Estimated by a model fitted to DFT

Task: estimate the ML-predicted HSE06 result for interstitial F next to interstitial Ni in 4H-SiC (P63mc).
Answer: binding energy in the neutral charge state 2.12 eV

Task: estimate the ML-estimated r2SCAN result for substitutional Se on the O sublattice diffusing with a O vacancy, q = +2 in HfO2 (Pca21) (polar orthorhombic).
Answer: kinetic barrier to long-range diffusion 1.99 eV

Q: What does ML-HSE06 give for Ag on Si's site next to Bi on Si's site in c-Si (remark: shallow levels aren't counted)?
A: The 0/-1 thermodynamic level (from VBM) is 0.74 eV.

Q: What does ML-estimated HSE06 give for S occupying one O site with substitutional La on the Al site as its nearest neighbour in θ-Al2O3 (C2/m) (remark: shallow levels aren't counted)?
A: The location of ε(+2/0) above the valence band edge is 1.72 eV.

Q: What does ML-estimated HSE06 give for Y in place of one Ga atom next to a Cl interstitial in hexagonal GaN?
A: The binding energy (positive if they attract) (Y_Ga(0) + Cl_i(0) → Y_Ga–Cl_i(0)) is 0.47 eV.

Q: What does estimated HSE06 give for substitutional F on the O site next to Se substituting for O in β-Ga2O3 (remark: shallow levels aren't counted)?
A: The ε(+5/+3) referenced to the valence band edge is 0.44 eV.

Task: estimate the ML-estimated HSE06 result for a complex of Zn at a Zr site and interstitial N in monoclinic ZrO2 (P21/c).
Answer: binding energy for Zn_Zr(-2) + N_i(+2) → Zn_Zr–N_i(0) 2 eV

Task: estimate the ML-predicted r2SCAN result for the +1 state of the interstitial Ni atom in wurtzite AlN.
Answer: diffusion barrier 1.06 eV